Machine-learning estimates, not calculations

ML-estimated r2SCAN+rVV10 predicts that cobalt aluminide (110) on a hafnium nitride (001) (rock salt type) substrate (remark: this method has passed no lab check, and failed one on pairs that react) has a separation work of 3.13 J m⁻².